These calculated values have been blurred a little, so none is exact.

Entry for tin sitting on aluminum or gallium sites where the AlAs layer meets the underlying GaAs(001) (0.78×10¹⁴ per cm²): approximate r2SCAN interface segregation energy with respect to a bulk-like site in AlAs = 0.0 eV.
Approximate HSE06 + spin-orbit coupling | sample 22 of the contact of amorphous Ti0.50Si0.50 on silicon with Si replaced by B at plane 4, site 2 (4 Si neighbours) | segregation energy with respect to a bulk site | about -0.5 eV
For the relative energy of the most stable configuration found at 4.86 Å separation (q = -4, closest pair set to zero) for Li on Zn's site next to a vacancy of In in InGaZnO4 (P2/m, an ordered alloy) (remark: Li_Zn–v_In(-4) may not be converged; Li_Zn–v_In can rearrange into a lower defect), the approximate r2SCAN value is -0.22 eV.
Property: association energy (neutral defects, > 0 is attractive); system: a vacancy of O next to interstitial H in HfO2 (Pca21) (remark: the atom fills the vacancy); approximate HSE06 value: 3.00 eV.
This section concerns vacancy-mediated Pt diffusion on the Au sublattice in fcc Au, whose diffusion activation energy in approximate r2SCAN is about 1.66 eV.
The association energy (Va(Mg)^2- + Va(Mg)^- -> (Va(Mg)-Va(Mg))^3-, > 0 is attractive) that approximate r2SCAN assigns to the (Va(Mg)–Va(Mg)) defect complex in MgO (Fm-3m) is about -0.78 eV.
The table lists the approximate HSE06 association energy (neutral defects, > 0 is attractive) for the (O(C)–P(Si)) defect complex in zinc-blende SiC as 0.6 eV.
The approximate r2SCAN+rVV10 functional places the interfacial work of separation for TaB2(10-12) on Sr3GeO(010) (remark: this method failed a lab check: work of separation) at 2.0 J/m^2.
